Within ML-r2SCAN, Al6Co6Cu3Ni (space group No. 67) (remark: without LO-TO splitting) is found to have a top zone-centre optical mode of 401 cm⁻¹.